Machine-learning estimates, not calculations

formula & space group & case & theory & migration barrier [eV] \\
\hline
YF$_{3}$ & Pnma & diffusion of interstitial copper, orthorhombic, doubly positive & ML-DFT (r2SCAN) & 1.47 \\
ZnTe & F$\bar{4}$3m & diffusion of the $\mathrm{Sn_{Zn}}$-$\mathrm{V_{Zn}}$ complex, zinc-blende, doubly negative & surrogate hybrid DFT (HSE06) & 1.52 \\